A neutral vacancy on the sulfur sublattice (V_S) in C11H16O2S5 (P2_1, #4) (in the sulfur-rich limit) was studied in ML-r2SCAN+rVV10, where its defect formation enthalpy ΔH_f equals 0.5 eV. Within ML-r²SCAN, a neutral Se vacancy in Co3FeSe4 (Cm) (Se-rich) is found to have a defect formation enthalpy ΔH_f of 3.2 eV. Within ML-r²SCAN, a neutral N vacancy in ScCrN2 (Pnma) (N-rich) is found to have a defect formation enthalpy ΔH_f of 2.1 eV. A neutral vacancy on the nitrogen sublattice (V_N) in Er3HfN4 (Cmmm, #65) (in the nitrogen-rich limit) was studied in ML-r²SCAN, where its defect formation enthalpy ΔH_f equals 4.6 eV.